Ti$_{2}$N(101) covered by Al(111) | ML-r2SCAN+rVV10 (remark: this method failed a lab check) | ideal work of separation (W$_{sep}$): 2.77 J m⁻²
W(110) on Ga2O3(01−12) (corundum structure) | ML-r2SCAN+rVV10 (remark: this method failed a lab check) | ideal work of separation (W$_{sep}$): 2.49 J m⁻²
CuZn(110) on VB(101) (CrB structure) | ML-r2SCAN+rVV10 (remark: this method failed a lab check) | ideal work of separation (W$_{sep}$): 3.31 J m⁻²
W-terminated W$_{2}$B(001) covered by Ni(111) | ML-r2SCAN+rVV10 (remark: this method failed a lab check) | ideal work of separation (W$_{sep}$): 5.55 J m⁻²
WB(112) covered by Pd(111) | ML-r2SCAN+rVV10 (remark: this method failed a lab check) | ideal work of separation (W$_{sep}$): 4.21 J m⁻²
Sr-terminated SrZrO$_{3}$(101) covered by Al$_{3}$Sc(111) | ML-r2SCAN+rVV10 (remark: this method failed a lab check) | ideal work of separation (W$_{sep}$): 1.12 J m⁻²
Al$_{2}$SiO$_{5}$(101) covered by Ir(001) | ML-r2SCAN+rVV10 (remark: this method failed a lab check) | ideal work of separation (W$_{sep}$): 1.13 J m⁻²